Estimates, from a fitted model

# ML-estimated resistivity [μΩ cm]; ML-estimated heat conductivity [W m⁻¹ K⁻¹]; ML-estimated melting point T_m [K]
Rh5Ga3: 55 16.9 1600
Ir0.485Pd0.485Te2: 50 16.9 1300
Al12Ce: 26 31.9 1200
Mn6AlSiC4: 160 7.0 1700
Sn2CrPt: 110 9.8 1300
CeGa3Si: 55 15.7 1200
EuAgGe: 140 1.59 1300
Mo0.87Ta0.13: 6.8 120 2800
Ba3Bi4Pt4: 180 4.34 1400
SiMo2C: 43 27.7 2300
SiScTe: 62 15.4 1500
Zr4Nb3: 80 11.5 1700
GdFe9Al4: 100 11.2 1600
CaSiRu2C: 79 12.0 1800
EuRh2In2: 38 22.6 1500
Co17S15: 80 10.3 1500